Estimates, from a fitted model

Columns: ML-estimated refractive index; ML-estimated nanoindentation hardness [GPa]; ML-estimated bandgap [eV]; ML-estimated melting point [K]
K2SO3: 1.54 1.4 6.19 946
barium strontium bromide (Ba4SrBr10): 1.80 0.45 6.21 1051
BeMnNaK3Cl8: 1.59 0.8 5.28 737
strontium zinc tungsten nitride (SrZn2WN4): 2.41 8 2.56 1635
ZnH4Cl2O2: 1.59 0.9 6.31 451
Gd2S3O12: 1.61 3.8 6.69 1110
CsAlZrO4: 1.76 7.1 5.79 1827
Al0.31Ga0.69As: 3.23 6.3 1.83 1466
SnCaH6O6: 1.64 1.8 5.11 846
Ga0.19Bi0.81CuO2 (Pna21): 2.70 3.4 1.84 1151
YLiSi2O6: 1.68 7.9 7.59 1688
lithium manganese hydride (Li3MnH7): 1.93 2.5 2.26 719
Si2N2Te: 2.35 9 3.24 1589
tetragonal cesium sodium oxide (CsNaO) (P4/nmm): 1.86 1.4 2.91 894
MgSnO3: 1.89 8 4.58 2241
CuSb2S6: 3.61 1.9 1.25 769